brookite-structured TiO2(110)/Pb(001) interface by ML-r2SCAN+rVV10 -> interface spacing 2.35 Å
La4Ti3Se8S4 [Cm] by ML-DFT-HSE06 -> bandgap calculated with spin–orbit coupling (SOC) 0.76 eV
CrSn(PO4)2 [P2_1/m], for T = 300 K by ML-r2SCAN+U -> heat-capacity-weighted anharmonic phonon linewidth as a percentage of frequency 1.83
Ta3TiV2Cd3Mo3 [P-31m] by ML-DFT-r2SCAN -> reflectivity for light of wavelength 450 nm 54.7 %